These calculated values have been blurred a little, so none is exact.

If approximate DFT (r2SCAN) is used for silver-vacancy-assisted migration of silver-site niobium in fcc Ag (Fm-3m), the resulting three-dimensional migration energy is about 0.8 eV.
Evaluating the pair binding energy (Fermi energy at the conduction band edge, > 0 is attractive) for Ga on Ge's site next to Sb on Ge's site in diamond-cubic Ge (Fd-3m) with approximate hybrid DFT (HSE06) gives 0.59 eV.
Evaluating the pair binding energy (neutral defects, > 0 is attractive) for the (Mg(C)–Mg(C)) defect complex in C (Fd-3m) with approximate hybrid DFT (HSE06) gives about 1.9 eV.
Question: For the (Na(Sr)–Sc(Ti)) defect complex in tetragonal O3SrTi (remark: sensitive to the host's soft mode; the perfect host can distort, which the reference lacks), what is the metastable (2−/−) CTL below the CBM in approximate hybrid DFT (HSE06)? Answer: 3.48 eV.
Approximate PBE0 predicts the pair binding energy ((Ti(Hf)–V(Si))′ from Ti(Hf)^× + V(Si)′, > 0 is attractive) for the (Ti(Hf)–V(Si)) defect complex in hafnon (HfO4Si) (remark: Ti_Hf–v_Si can rearrange into a lower defect; v_Si can rearrange into a lower defect) to be 0.6 eV.
The electron barrier height shift for S for Si in the film (site 12, with 7 Ti as neighbours) at a contact of amorphous Ti0.50Si0.50 on Si, sample 13, according to approximate r2SCAN (VASP, relaxed, k points: 4), is about 0.06 eV.
Within approximate DFT (r2SCAN), the site energy w.r.t. the main interface site (substituting for Si, 1st Si0.75Ge0.25 atomic layer) for Se substituting for Ge or Si at the Si/Si0.75Ge0.25(001) interface (1.66×10¹⁴ per cm²) (remark: the alloy is an ordered stand-in) comes to 0.04 eV.
The entry for Sn replacing Ga or In at the interface of In0.5Ga0.5P grown on GaAs(001) (1.56×10¹⁴ per cm²) records the approximate DFT (r2SCAN) energy to transfer the dopant from the In0.5Ga0.5P interior to the interface as about -0.08 eV.
For zinc-vacancy-assisted migration of zinc-site cadmium in zinc blende SeZn (F-43m, -2 charge state), we find the approximate hybrid DFT (HSE06) energy of the highest saddle point for an impurity jump to be about 0.4 eV.
The interfacial work of separation for the CuScO2(11-20)/BaHfN2(001) interface, according to approximate r2SCAN+rVV10, is about 1.85 J m-2.
The energy to transfer the dopant from the In0.5Al0.5P interior to the interface that approximate hybrid DFT (HSE06) assigns to Sb substituting for P at the In0.5Al0.5P/In0.5Ga0.5P(001) heterointerface (1.55×10¹⁴ per cm²) is -0.2 eV.
We report the approximate r2SCAN with HSE06 band edges p-type barrier height for CaSi on CdS(10-10) (remark: this method failed a lab check: a barrier's change between two contacts on one III–V crystal; this method failed a lab check: a barrier's change between two nitrides or other such compounds on Si or Ge) as about 2.09 eV.
[approximate DFT (r2SCAN)] The GB segregation energy at the energetically preferred site for rhodium in nickel at 850 K is about -0.35 eV.
With exchange and correlation described by approximate r2SCAN+rVV10 with HSE06 band edges, the conduction-band offset (LaOCl minus PbBi2Te4) for the LaOCl/PbBi2Te4 vdW heterojunction is 3.0 eV.
Result for PdSb/AlGaSb2(001) (remark: this method failed its lab check), approximate r2SCAN with HSE06 band edges level, p-type barrier height: 0.7 eV.
Density functional theory with approximate DFT (r2SCAN) puts the ΔG_seg (bulk → GB) for Ga solute in hcp Co at 750 K at -0.04 eV.
[approximate r2SCAN+rVV10 with HSE06 band edges] The valence-band offset (MoTeS minus CH) for the CH/MoTeS vdW heterojunction (remark: unreliable, as it has next to no gap; this method failed a lab check: barrier for holes) is about -0.7 eV.
If approximate HSE06 with spin–orbit coupling is used for the interface of CdSe with Zn0.875Cd0.125S0.125Te0.875, strained to GaSb (001), the resulting valence-band offset (CdSe minus Zn0.875Cd0.125S0.125Te0.875) is -0.39 eV.
